# Estimates from a network trained on simulations for known or invented materials

ML-r2SCAN meta-GGA run on Ag24NbAs7S32 (space group Cm), (71-2) surface finished: surface energy = 0.25 J/m²
ML-r2SCAN meta-GGA run on CsZn2AlSe4 (space group P3121), (01-12) surface finished: surface energy = 0.32 J/m²